Task: estimate the ML-r2SCAN+rVV10 result for the (011) facet of AgNO3 (Pnma, no. 62).
Answer: surface energy γ 0.4 J m⁻²

Task: estimate the ML-r2SCAN+rVV10 result for Y3CoCu3Ni2S12 (P-6m2).
Answer: modulus of rigidity (G) 31 GPa

Q: What does ML-r2SCAN+rVV10 give for amorphous La81Bi19 oxide (remark: a learned potential made the glass)?
A: The density ρ is 6.6 g/cm³.

Task: estimate the ML-HSE06 + spin-orbit coupling result for In0.1875Al0.8125As0.625P0.375/Al0.0625Ga0.9375As on Ge(110) (remark: this method failed a lab check).
Answer: valence band offset of In0.1875Al0.8125As0.625P0.375 with respect to Al0.0625Ga0.9375As -0.6 eV

Task: estimate the ML-r2SCAN+rVV10 result for P3121 BaZnO2(01-12) on P42/nmc ZrO2(100), fit 2 (remark: this method failed a lab check).
Answer: work of separation 1.9 J m⁻²

Q: What does ML-r2SCAN+rVV10 give for MnFe2Se4 (C2/m) (remark: without LO-TO splitting)?
A: The top zone-centre optical mode is 265 cm-1.

Task: estimate the ML-r2SCAN+U result for HgTi2Br6 (mercury titanium bromide) (C2/m, no. 12).
Answer: estimated bandgap 1.2 eV

Task: estimate the ML-DFT-r2SCAN result for the (112) facet of intermetallic FePd3 (I4/mmm, no. 139).
Answer: surface energy γ 1.6 J m⁻²